Estimates for ideal, clean interfaces

Q: What does estimated r2SCAN+rVV10 give for the cubic Fe(100)/hexagonal MoS2(0001) interface (remark: this method failed a lab check: work of separation)?
A: The work of separation per unit area is 1.75 J m⁻².

Task: estimate the estimated r2SCAN+rVV10 result for P4/mmm CoPt(001) on I4/m Hf5Te4(100).
Answer: work of separation per unit area 2.35 J m⁻²

Q: What does estimated r2SCAN+rVV10 give for the cubic ScPt(111)/rhombohedral NaErS2(10-14) interface (remark: this method failed a lab check: work of separation)?
A: The work of separation per unit area is 1.26 J m⁻².

Q: What does estimated r2SCAN+rVV10 give for Ca(001) on Ti-ended Ti2GaC(0001) (211 MAX structure) (remark: this method has passed no lab check, and failed one on pairs that react)?
A: The interface separation energy is 2.04 J m⁻².

Q: What does estimated r2SCAN+rVV10 give for Imma BaPbO3(121) on Pm-3m CsAu(110)?
A: The work of separation per unit area is 0.76 J m⁻².

Q: What does estimated r2SCAN+rVV10 give for the RuO2(100) (rutile structure)/RuAl(110) interface (remark: this method has passed no lab check, and failed one on pairs that react)?
A: The interface separation energy is 3.07 J m⁻².

Task: estimate the estimated r2SCAN+rVV10 result for the cubic La(111)/monoclinic Co2Al9(001) interface.
Answer: work of separation per unit area 2.56 J m⁻²

Q: What does estimated r2SCAN+rVV10 give for the monoclinic MoO2(10-1)/orthorhombic Ta3N5(001) interface (remark: this method failed a lab check: work of separation)?
A: The work of separation per unit area is 1.34 J m⁻².

Q: What does estimated r2SCAN+rVV10 give for the monoclinic Pt3Si(11-1)/cubic NbIr3(110) interface?
A: The work of separation per unit area is 4.36 J m⁻².

Task: estimate the estimated r2SCAN+rVV10 result for I4/mmm WSi2(110) on R-3m RbYS2(10-11) (remark: this method failed a lab check: work of separation).
Answer: work of separation per unit area 0.79 J m⁻²

Task: estimate the estimated r2SCAN+rVV10 result for P42/mnm RuO2(100) on R-3c PrAlO3(11-20) (remark: this method failed a lab check: work of separation).
Answer: work of separation per unit area 2.76 J m⁻²

Task: estimate the estimated r2SCAN+rVV10 result for Pm-3m RuAl(100) on I-42d CdSnAs2(110) (remark: this method failed a lab check: work of separation).
Answer: work of separation per unit area 3.64 J m⁻²

Q: What does estimated r2SCAN+rVV10 give for the tetragonal Zr5Te4(110)/rhombohedral InF3(10-14) interface (remark: this method failed a lab check: work of separation)?
A: The work of separation per unit area is 1.35 J m⁻².

Q: What does estimated r2SCAN+rVV10 give for Pm-3m NbO(100) on F-43m ThNiSn(100) (remark: this method failed a lab check: work of separation)?
A: The work of separation per unit area is 2.58 J m⁻².

Q: What does estimated r2SCAN+rVV10 give for the TaN-terminated TaN(11−21) (ε-TaN structure)/Rh(001) interface (remark: this method has passed no lab check, and failed one on pairs that react)?
A: The interface separation energy is 4.33 J m⁻².

Task: estimate the estimated r2SCAN+rVV10 result for the hexagonal Os(10-10)/rhombohedral Bi2Te2Se(0001) interface (remark: this method failed a lab check: work of separation).
Answer: work of separation per unit area 1.4 J m⁻²